Estimates for ideal, clean interfaces

{"compound": "F-43m NiMnSb(111) on I4/mcm Nb5Si3(100)", "method": "surrogate r2SCAN+rVV10", "work of separation per unit area [J/m^2]": 3.5}
{"compound": "cementite-type Cr3C(011) deposited on scheelite-type CaWO4(001)", "method": "surrogate r2SCAN+rVV10", "remark": "this method failed a lab check: work of separation", "work of separation per unit area [J/m^2]": 1.9}
{"compound": "L12 NbRh3(110) deposited on orthorhombic CaBr2(110)", "method": "surrogate r2SCAN+rVV10", "remark": "this method failed a lab check: work of separation", "work of separation per unit area [J/m^2]": 0.8}
{"compound": "orthorhombic perovskite KNbO3(010) deposited on orthorhombic InS(100)", "method": "surrogate r2SCAN+rVV10", "work of separation per unit area [J/m^2]": 0.5}
{"compound": "hexagonal YCu5(10-10) deposited on cubic ScAl3(100)", "method": "surrogate r2SCAN+rVV10", "work of separation per unit area [J/m^2]": 3}
{"compound": "Ibam Ti6Ge5(010) on Pnma NiGe(101)", "method": "surrogate r2SCAN+rVV10", "work of separation per unit area [J/m^2]": 3.1}
{"compound": "trigonal Ag2F(10-10) deposited on olivine-type BeAl2O4(100)", "method": "surrogate r2SCAN+rVV10", "remark": "this method failed a lab check: work of separation", "work of separation per unit area [J/m^2]": 2.4}
{"compound": "tetragonal CoPt(001) deposited on tetragonal Sn(110)", "method": "surrogate r2SCAN+rVV10", "work of separation per unit area [J/m^2]": 3.1}
{"compound": "Li(110) coating on Li2SiO3(100)", "method": "surrogate r2SCAN+rVV10", "remark": "this method failed a lab check: a work of adhesion's change between two substrates", "interface separation energy [J/m^2]": 0.7}
{"compound": "Mg(0001) coating on PtCoO2(01−12)", "method": "surrogate r2SCAN+rVV10", "remark": "this method has passed no lab check, and failed one on pairs that react", "interface separation energy [J/m^2]": 2.6}
{"compound": "tetragonal Nb4N5(001) deposited on orthorhombic MoP2(010)", "method": "surrogate r2SCAN+rVV10", "work of separation per unit area [J/m^2]": 1.4}
{"compound": "trigonal MgCl2(0001) deposited on orthorhombic Ag2SeO4(001)", "method": "surrogate r2SCAN+rVV10", "work of separation per unit area [J/m^2]": 0.3}
{"compound": "tetragonal Ta2Ni(101) deposited on orthorhombic MgB7(010)", "method": "surrogate r2SCAN+rVV10", "remark": "this method failed a lab check: work of separation", "work of separation per unit area [J/m^2]": 4.5}
{"compound": "hexagonal ZrB2(11-20) deposited on orthorhombic FeAl6(001)", "method": "surrogate r2SCAN+rVV10", "work of separation per unit area [J/m^2]": 3.4}
{"compound": "cubic Pd3Sn(111) deposited on B2 TmTl(100)", "method": "surrogate r2SCAN+rVV10", "work of separation per unit area [J/m^2]": 3.2}
{"compound": "tetragonal Nb5Te4(100) deposited on wolframite-type InNbO4(110)", "method": "surrogate r2SCAN+rVV10", "remark": "this method failed a lab check: work of separation", "work of separation per unit area [J/m^2]": 0.9}
{"compound": "Fm-3m CoSi2(110) on P-3m1 SiTe2(10-10)", "method": "surrogate r2SCAN+rVV10", "work of separation per unit area [J/m^2]": 1.4}
{"compound": "hexagonal PtSb(10-10) deposited on cubic LiZn(111)", "method": "surrogate r2SCAN+rVV10", "work of separation per unit area [J/m^2]": 1.6}
{"compound": "R-3m HgIn(11-20) on P63/mmc LaSeF(10-12)", "method": "surrogate r2SCAN+rVV10", "remark": "this method failed a lab check: work of separation", "work of separation per unit area [J/m^2]": 0.8}
{"compound": "Pm-3m VIr3(110) on P-4m2 CdZnTe2(100) [zincblende (110)]", "method": "surrogate r2SCAN+rVV10", "remark": "this method failed a lab check: work of separation", "work of separation per unit area [J/m^2]": 2}
{"compound": "C2/m NbAs2(20-1) on R-3 Mo3Te4(11-20)", "method": "surrogate r2SCAN+rVV10", "work of separation per unit area [J/m^2]": 0.6}
{"compound": "tetragonal Hf3Si2(110) deposited on orthorhombic ScSi(010)", "method": "surrogate r2SCAN+rVV10", "work of separation per unit area [J/m^2]": 2.9}
{"compound": "hexagonal MoS2(0001) deposited on hexagonal Na3Sb(0001)", "method": "surrogate r2SCAN+rVV10", "work of separation per unit area [J/m^2]": 0.5}
{"compound": "B2 TmTl(111) deposited on hexagonal TaB2(10-11)", "method": "surrogate r2SCAN+rVV10", "work of separation per unit area [J/m^2]": 2.4}